Estimates for ideal, clean interfaces

We ran estimated r2SCAN+rVV10 on P63/mmc TiSe(10-10) on R-3c AlF3(01-12) (remark: this method failed a lab check: work of separation) and found that its work of separation W_sep is 0.65 J m⁻². We ran estimated r2SCAN+rVV10 on rhombohedral Ba2NF (10-14)/cubic MgS (100) and found that its work of separation W_sep is 0.69 J m⁻². We ran estimated r2SCAN+rVV10 on Sn (100)/Zr-terminated orthorhombic perovskite-structured CaZrO3 (010) (remark: this method failed a lab check: a work of adhesion's change between two substrates) and found that its work of separation W_sep is 0.68 J m⁻². When cubic Y2O3 (110)/monoclinic Sr2B2O5 (001) is calculated with estimated r2SCAN+rVV10, the work of separation W_sep is 2.01 J m⁻². We ran estimated r2SCAN+rVV10 on I41/amd Mo2N(001) on Im-3m Li(111) and found that its work of separation W_sep is 2.06 J m⁻². We ran estimated r2SCAN+rVV10 on P4/nmm HfSiS(001) on Pm-3m BaSnO3(100) (remark: this method failed a lab check: work of separation) and found that its work of separation W_sep is 0.94 J m⁻². We ran estimated r2SCAN+rVV10 on cubic Co2MnSi (110)/zinc-blende BeTe (110) (remark: this method failed a lab check: work of separation) and found that its work of separation W_sep is 1.69 J m⁻². We ran estimated r2SCAN+rVV10 on Zn (0001)/TiAl-terminated antiperovskite-structured Ti3AlC (111) (remark: this method has passed no lab check, and failed one on pairs that react) and found that its work of separation W_sep is 2.73 J m⁻². We ran estimated r2SCAN+rVV10 on fcc Pd (100)/tetragonal FePt (101) and found that its work of separation W_sep is 3.78 J m⁻². We ran estimated r2SCAN+rVV10 on P-421c Pd4S(100) on P42/mnm CrO2(100) and found that its work of separation W_sep is 1.55 J m⁻². When CsCl-type HoHg (110)/cubic CoSi (110) is calculated with estimated r2SCAN+rVV10, the work of separation W_sep is 2.7 J m⁻². We ran estimated r2SCAN+rVV10 on α-Ti3AlC2 (0001)/rhombohedral TlSbTe2 (0001) (remark: this method failed a lab check: work of separation) and found that its work of separation W_sep is 1.76 J m⁻².